Machine-learning estimates, not calculations

| Compound | Theory | Remark | Result |
|---|---|---|---|
| PbS(100) on a KInTe<sub>2</sub>(110) substrate | ML-predicted r2SCAN+rVV10 | - | work of interfacial separation 0.44 J/m^2 |
| Cu<sub>3</sub>Al(021) on a hexagonal MoS<sub>2</sub>(0001) substrate | ML-predicted r2SCAN+rVV10 | this method failed a lab check: work of separation | work of interfacial separation 0.71 J/m^2 |
| CuCl(110) on a Rb<sub>2</sub>Te(110) substrate | ML-predicted r2SCAN+rVV10 | - | work of interfacial separation 0.41 J/m^2 |
| SrCuAs(0001) on a CuGaS<sub>2</sub>(110) substrate | ML-predicted r2SCAN+rVV10 | - | work of interfacial separation 0.77 J/m^2 |
| YbSi<sub>2</sub>(11-20) on a Li<sub>2</sub>S(111) substrate | ML-predicted r2SCAN+rVV10 | this method failed a lab check: work of separation | work of interfacial separation 0.87 J/m^2 |
| V(110) on an AgAlO<sub>2</sub>(10-10) substrate | ML-predicted r2SCAN+rVV10 | this method failed a lab check: work of separation | work of interfacial separation 3.61 J/m^2 |
| Ba<sub>3</sub>P<sub>4</sub>(010) on a CsCuO(110) substrate | ML-predicted r2SCAN+rVV10 | - | work of interfacial separation 0.5 J/m^2 |
| LaCd(110) on a Na<sub>2</sub>O(110) substrate | ML-predicted r2SCAN+rVV10 | this method failed a lab check: work of separation | work of interfacial separation 1.88 J/m^2 |
| HoMg(100) on a triclinic HfZrO<sub>4</sub>(001) [baddeleyite (001)] substrate | ML-predicted r2SCAN+rVV10 | this method failed a lab check: work of separation | work of interfacial separation 2.96 J/m^2 |
| NiAl(110) on a Ta<sub>2</sub>C(10-10) substrate | ML-predicted r2SCAN+rVV10 | - | work of interfacial separation 4.32 J/m^2 |
| MnIr(112) on a PtGe<sub>2</sub>(010) substrate | ML-predicted r2SCAN+rVV10 | - | work of interfacial separation 3.13 J/m^2 |
| Sc-terminated ScB<sub>2</sub>(11−21) with a TiN(001) overlayer | ML-predicted r2SCAN+rVV10 | this method has passed no lab check, and failed one on pairs that react | work of separation (WoS) 1.35 J/m^2 |
| AlP(110) on an YNiSb(110) substrate | ML-predicted r2SCAN+rVV10 | - | work of interfacial separation 1.45 J/m^2 |
| AlTaO<sub>4</sub>(010) on a KCl(110) substrate | ML-predicted r2SCAN+rVV10 | - | work of interfacial separation 0.52 J/m^2 |
| Fm-3m TaN(100) on Fm-3m K2O(110) | ML-predicted r2SCAN+rVV10 | this method failed a lab check: work of separation | work of interfacial separation 1.48 J/m^2 |
| TiW(110) [bcc (110)] on a Sb<sub>2</sub>S<sub>3</sub>(100) substrate | ML-predicted r2SCAN+rVV10 | this method failed a lab check: work of separation | work of interfacial separation 3.06 J/m^2 |
| SrO<sub>2</sub>(001) on a cubic ZnS(110) substrate | ML-predicted r2SCAN+rVV10 | - | work of interfacial separation 0.33 J/m^2 |
| Ir<sub>4</sub>Si<sub>5</sub>(001) on an InN(10-10) substrate | ML-predicted r2SCAN+rVV10 | this method failed a lab check: work of separation | work of interfacial separation 3.53 J/m^2 |
| PtSi(100) on a BiNbO<sub>4</sub>(010) substrate | ML-predicted r2SCAN+rVV10 | this method failed a lab check: work of separation | work of interfacial separation 1.63 J/m^2 |
| Cu(110) on an YbIn(100) substrate | ML-predicted r2SCAN+rVV10 | - | work of interfacial separation 3.08 J/m^2 |
| SrS(100) on a BaF<sub>2</sub>(110) substrate | ML-predicted r2SCAN+rVV10 | - | work of interfacial separation 0.78 J/m^2 |
| P213 PdGa(110) on I-42d ZnSnAs2(110) | ML-predicted r2SCAN+rVV10 | this method failed a lab check: work of separation | work of interfacial separation 1.66 J/m^2 |
| BaO(110) with a Ca(111) overlayer | ML-predicted r2SCAN+rVV10 | this method failed a lab check: a work of adhesion's change between two substrates | work of separation (WoS) 1.06 J/m^2 |
| Sc<sub>2</sub>C(0001) on a VN(100) substrate | ML-predicted r2SCAN+rVV10 | - | work of interfacial separation 3.22 J/m^2 |
| Y<sub>2</sub>C(0001) on a PbSe(100) substrate | ML-predicted r2SCAN+rVV10 | this method failed a lab check: work of separation | work of interfacial separation 2.24 J/m^2 |
| C-terminated Ti<sub>3</sub>AlC(001) with a Ca(001) overlayer | ML-predicted r2SCAN+rVV10 | this method has passed no lab check, and failed one on pairs that react | work of separation (WoS) 1.56 J/m^2 |
| Pa(110) on an YbHg(111) substrate | ML-predicted r2SCAN+rVV10 | - | work of interfacial separation 2.33 J/m^2 |
| InP(110) on a BiOI(001) substrate | ML-predicted r2SCAN+rVV10 | - | work of interfacial separation 0.25 J/m^2 |
| TiO<sub>2</sub>(101) (P4<sub>2</sub>/mnm) on a K<sub>2</sub>Pt(111) substrate | ML-predicted r2SCAN+rVV10 | - | work of interfacial separation 0.62 J/m^2 |
| ZrB<sub>12</sub>(111) on an AgI(110) substrate | ML-predicted r2SCAN+rVV10 | this method failed a lab check: work of separation | work of interfacial separation 0.92 J/m^2 |
| SrGa<sub>4</sub>(112) on a ZrTe(10-10) substrate | ML-predicted r2SCAN+rVV10 | - | work of interfacial separation 0.7 J/m^2 |
| ZrSi<sub>2</sub>(001) on a Ba<sub>2</sub>NF(0001) substrate | ML-predicted r2SCAN+rVV10 | this method failed a lab check: work of separation | work of interfacial separation 0.94 J/m^2 |